Estimates, from a fitted model

Columns: ML-estimated polycrystalline Young's modulus [GPa]; ML-estimated total thermal conductivity [W/(m K)]
Dy4ZrAs5, 142 11.6
Hf1.9Ni2Sn1.1, 197 14.6
SrAuPbO, 60 8.5
Bi8I2O11, 57 1.08
Hf0.09Nb0.27Ta0.43V0.21C, 483 16.8
Zn2B2O5, 121 5.6
Re5C3, 548 36.7
H6C9NCl3, 11.6 2.22
Ti2Nb8C9P, 417 18.5
Ti0.95Ag0.05Mo8 (#139), 299 77
Rh0.89V0.11C, 259 11.2
NiGeRh, 171 8.1
Zr4HCN4, 333 20.9
LuNi4Cu, 190 35.9
Ti0.7W0.3C, 519 26.5
Cr0.93Fe0.07, 287 17.2
Tb2BiTe, 78 15.2
Hf1.28Ga2Sn1.72, 142 20.4